Estimated by a model fitted to DFT

With estimated HSE06, we obtain for Sc substituting for Hf next to interstitial Ni in HfO2 [Pca21] (remark: shallow levels aren't counted) a ε(+2/+1) − E_V of 1.42 eV.
With ML-predicted HSE06, we obtain for a K_i interstitial beside a Si vacancy in 4H-SiC (remark: shallow levels aren't counted) a E(+1/0) − E_VBM of 0.36 eV.